Surrogate-model predictions

ML-predicted HSE06 gives a complex of Ti in place of one Sn atom and a F interstitial in rutile SnO2 (P42/mnm) a pair binding energy (Ti_Sn(+1) + F_i(0) → Ti_Sn–F_i(+1)) of 0.78 eV.
estimated HSE06 predicts that the first-neighbour pair formed by one Ta atom in place of a host Ga atom and Al substituting for Ga in zinc-blende GaAs has a neutral-state association energy of 0.04 eV.
estimated HSE06 predicts that Be on Cu's site next to interstitial O in cuprite Cu2O has a binding energy (positive if they attract) (Be_Cu(0) + O_i(-1) → Be_Cu–O_i(-1)) of 1.57 eV.
surrogate r2SCAN gives Re migration by the vacancy mechanism in ZrO2 (P21/c) (monoclinic, on Zr's site, paired with a vacancy of Zr, charge -3) a diffusion barrier of 3.39 eV.
ML-predicted r2SCAN predicts that Ba_int in the +2 charge state in Y2O3 (Ia-3) (bixbyite) has a migration enthalpy of 1.82 eV.
estimated HSE06 predicts that W atom at an interstitial site carrying total charge +3 in HfO2 (Pca21) (polar orthorhombic) has a hopping barrier for long-range diffusion of 2.95 eV.
surrogate HSE06 predicts that the nearest-neighbour pair of an empty O lattice site and one Se atom in place of a host O atom in C-type Sc2O3 (remark: shallow levels aren't counted) has a thermodynamic charge transition level (-1/-2) from the valence band of 5.64 eV.
estimated HSE06 predicts that the Sc_Al-Zr_Al complex in α-Al2O3 has a fixed-charge binding energy (q = +1) of 0.15 eV.